Estimated by a model fitted to DFT

| Compound | Method | Remark | Work of separation (WoS) [J m-2] |
|---|---|---|---|
| F-43m AlSb(110) on F-43m GaP(110) | ML-estimated r²SCAN+rVV10 | - | 0.89 |
| TaB(111)/ZrRu(110) stack | ML-estimated r²SCAN+rVV10 | - | 4.87 |
| SrNbO3(101)/tetragonal HfO2(001) stack | ML-estimated r²SCAN+rVV10 | this method failed a lab check: work of separation | 1.49 |
| B6As(10-11)/BaCu2Se2(001) stack | ML-estimated r²SCAN+rVV10 | - | 1.98 |
| PtS(001)/MnF2(100) stack | ML-estimated r²SCAN+rVV10 | - | 0.46 |
| AuSn(10-11)/MgCl2(0001) stack | ML-estimated r²SCAN+rVV10 | this method failed a lab check: work of separation | 0.22 |
| SrMg(100)/PrScO3(100) stack | ML-estimated r²SCAN+rVV10 | this method failed a lab check: work of separation | 1.18 |
| P6/mmm AlB2(10-12) on Pnma Rb2ZnCl4(010) | ML-estimated r²SCAN+rVV10 | this method failed a lab check: work of separation | 0.33 |